Predictions of a model fitted to DFT (not first-principles results).

Within ML-r2SCAN+rVV10 with HSE06 band edges, Pmmn TaNi3(010) on I-42d ZnSiAs2(110) (remark: this method failed a lab check) is found to have an n-type Schottky barrier height of 1.0 eV.
Within ML-r2SCAN+rVV10, tetragonal potassium tetrafluoroaluminate (001) with a cubic zinc telluride (110) overlayer (remark: this method failed a lab check) is found to have an ideal work of separation (W$_{sep}$) of 0.1 J/m^2.
Within ML-r2SCAN+rVV10 with HSE06 band edges, magnesium fluoride (110) (rutile type) with a rhodium(001) overlayer is found to have an n-type Schottky barrier height of 3.3 eV.
the ZnSe$_{0.6875}$S$_{0.3125}$–Al$_{0.125}$Ga$_{0.875}$P$_{0.8125}$Sb$_{0.1875}$ heterointerface, (110) orientation, at the in-plane lattice constant of Ge was studied in ML-HSE06 + SOC (remark: this method failed a lab check), where its barrier height for electrons going from the first layer to the second layer equals 0.3 eV.
the (101) Sc$_{3}$ZrO surface in Cm was studied in ML-BEEF-vdW, on RPBE's structures, where its H adsorption energy (BEEF-vdW) equals -1.1 eV.
Within ML-r2SCAN+rVV10, the (110) surface of CsH in Pm-3m is found to have a surface energy of 0.3 J/m^2.
Y$_{6}$GaBi$_{2}$ in P-62m was studied in ML-r2SCAN+rVV10, where its bulk modulus equals 61 GPa.
Within ML-r2SCAN+rVV10, C$_{12}$H$_{22}$O$_{4}$ in P-1 is found to have a hole eff. mass of 10 m0.